{"compound": "amorphous PbAsSbSe (atomic ratio Pb:As:Sb:Se = 18:25:18:39)", "method": "ML-r²SCAN+rVV10", "remark": "a learned potential made the glass", "modulus of elasticity [GPa]": 23.2}
{"compound": "amorphous AgGaTe (atomic ratio Ag:Ga:Te = 19:16:65)", "method": "ML-r²SCAN+rVV10", "remark": "a learned potential made the glass", "modulus of elasticity [GPa]": 31.3}
{"compound": "amorphous B26.8Sc13.2O60", "method": "ML-r²SCAN+rVV10", "remark": "a learned potential made the glass", "modulus of elasticity [GPa]": 73}
{"compound": "amorphous Ti53Zr47 oxide", "method": "ML-r²SCAN+rVV10", "remark": "a learned potential made the glass", "modulus of elasticity [GPa]": 132}
{"compound": "amorphous In39Zn34Ga23Zr4 oxide", "method": "ML-r²SCAN+rVV10", "remark": "a learned potential made the glass", "modulus of elasticity [GPa]": 104}
{"compound": "amorphous In38.6Ge1.2O60.2", "method": "ML-r²SCAN+rVV10", "remark": "a learned potential made the glass", "modulus of elasticity [GPa]": 108}
{"compound": "amorphous GaSe (atomic ratio Ga:Se = 31:69)", "method": "ML-r²SCAN+rVV10", "remark": "a learned potential made the glass", "modulus of elasticity [GPa]": 25.8}
{"compound": "amorphous Ni64Ti30Zr6 oxide", "method": "ML-r²SCAN+rVV10", "remark": "a learned potential made the glass", "modulus of elasticity [GPa]": 117}
{"compound": "amorphous GeAsTeSe (atomic ratio Ge:As:Te:Se = 36:23:26:15)", "method": "ML-r²SCAN+rVV10", "remark": "a learned potential made the glass", "modulus of elasticity [GPa]": 28.3}
{"compound": "amorphous NiMoSiP (atomic ratio Ni:Mo:Si:P = 38:28:27:7)", "method": "ML-r2SCAN", "remark": "a learned potential made the glass; the modulus is about 15% above a fully relaxed glass's", "modulus of elasticity [GPa]": 174}
{"compound": "amorphous Sb37Ta13Se50", "method": "ML-r²SCAN+rVV10", "remark": "a learned potential made the glass", "modulus of elasticity [GPa]": 26.1}
{"compound": "amorphous Ti33.2Te5O32.8N29.1", "method": "ML-r²SCAN+rVV10", "remark": "a learned potential made the glass", "modulus of elasticity [GPa]": 135}
{"compound": "amorphous Zr28.6Mg7.1O64.3", "method": "ML-r²SCAN+rVV10", "remark": "a learned potential made the glass", "modulus of elasticity [GPa]": 139}
{"compound": "amorphous PTe (atomic ratio P:Te = 15:85)", "method": "ML-r²SCAN+rVV10", "remark": "a learned potential made the glass", "modulus of elasticity [GPa]": 19.6}
{"compound": "Te₀.₅₆Sn₀.₃₆W₀.₀₈O₂.₀₈ glass", "method": "ML-r²SCAN+rVV10", "remark": "a learned potential made the glass", "modulus of elasticity [GPa]": 61}
{"compound": "amorphous Al49H21Ge22O8 at 2.481 g/cm³", "method": "ML-r²SCAN+rVV10", "remark": "a learned potential made the glass", "modulus of elasticity [GPa]": 114}